A fitted model's guesses for real and hypothetical materials

ML-r2SCAN predicts that TlBiMo2O8 [P4/nnc, no. 126] has a predicted band gap with SOC of 3.03 eV.
ML-HSE06 predicts that barium tetrafluorostannate [P4/mmm, no. 123] has a predicted band gap with SOC of 4.35 eV.